Machine-learning estimates, not calculations

formula	theory	remark	interfacial work of separation [J/m^2]
SrO(100)/NaBr(110) junction	ML-predicted r2SCAN+rVV10	-	0.37
hexagonal NbN(10-11)/ScGe(010) junction	ML-predicted r2SCAN+rVV10	-	2.61
TiH2(112)/IrGe4(10-11) junction	ML-predicted r2SCAN+rVV10	-	1.73
CrB(021)/NdCd(111) junction	ML-predicted r2SCAN+rVV10	-	3.47
Ti3AlN(100)/ThTe(100) junction	ML-predicted r2SCAN+rVV10	-	2.65
Im-3m Fe(100) on C2/m Al2O3(100)	ML-predicted r2SCAN+rVV10	this method failed a lab check: work of separation	1.49
SrS(100)/TaRuSb(110) junction	ML-predicted r2SCAN+rVV10	-	0.98
TiRu(111)/YMg(100) junction	ML-predicted r2SCAN+rVV10	-	3.94
Ag(001) in contact with Bi2O3(010) (bismite type)	ML-predicted r2SCAN+rVV10	this method failed a lab check: a work of adhesion's change between two substrates	0.67
MgF2(100)/CaS(100) junction	ML-predicted r2SCAN+rVV10	-	0.4
Pm-3n Nb3Sn(110) on P-6m2 LiPd(10-10)	ML-predicted r2SCAN+rVV10	-	3.72
LaGa2(0001)/YB2(11-20) junction	ML-predicted r2SCAN+rVV10	-	2.59
MgB2(10-10)/1T'-MoTe2(001) junction	ML-predicted r2SCAN+rVV10	-	1.33
CaPtF6(01-12)/Ba2TiSi2O8(110) junction	ML-predicted r2SCAN+rVV10	-	0.93
δ-NbN(100)/RuAl(110) junction	ML-predicted r2SCAN+rVV10	-	3.42
TaS3(10-1)/TiSi(110) junction	ML-predicted r2SCAN+rVV10	-	0.94
SiGe(110)/BiFeO3(11-20) junction	ML-predicted r2SCAN+rVV10	-	2.41
P4132 Mo3Al2C(110) on P63/mmc Er(0001)	ML-predicted r2SCAN+rVV10	-	3.63
Im-3m Na(100) on F-43m GaSb(100)	ML-predicted r2SCAN+rVV10	this method failed a lab check: work of separation	1.16
hexagonal GaN(0001)B/hexagonal MoTe2(0001) junction	ML-predicted r2SCAN+rVV10	-	0.52
NiAl(110)/SrMoO4(112) junction	ML-predicted r2SCAN+rVV10	this method failed a lab check: work of separation	0.76
ScB2(10-11)/InGaSb2(112) [zincblende (110)] junction	ML-predicted r2SCAN+rVV10	this method failed a lab check: work of separation	1.57
Cu2ZnGeTe4(100)/cubic CdSe(100) junction	ML-predicted r2SCAN+rVV10	-	1.55
YGe(010)/Sr2Sn(100) junction	ML-predicted r2SCAN+rVV10	this method failed a lab check: work of separation	0.9